Machine-learning estimates for possibly hypothetical materials (not first-principles results):

tetragonal Cr2NiW (P4/mmm, No. 123) by ML-r2SCAN → transverse contraction ratio 0.256
triclinic CsNdSm2S6 (P-1, No. 2) by ML-r2SCAN → transverse contraction ratio 0.284